Surrogate-model predictions

{"compound": "Pm-3m ZrRh3(100) on I41/amd YSi2(101)", "method": "ML-estimated r2SCAN+rVV10", "interfacial work of separation [J/m²]": 4.99}
{"compound": "Ta (110)/α-cristobalite-type SiO2 (101) interface", "method": "ML-estimated r2SCAN+rVV10", "remark": "this method failed a lab check: a work of adhesion's change between two substrates", "interfacial work of separation [J/m²]": 0.88}
{"compound": "orthorhombic NiGe (001) with a hexagonal Re (10-10) overlayer", "method": "ML-estimated r2SCAN+rVV10", "interfacial work of separation [J/m²]": 3.52}
{"compound": "kesterite Cu2ZnSnS4 (001) with an anti-ThCr2Si2-type Gd2BiO2 (001) overlayer", "method": "ML-estimated r2SCAN+rVV10", "remark": "this method failed a lab check: work of separation", "interfacial work of separation [J/m²]": 3.04}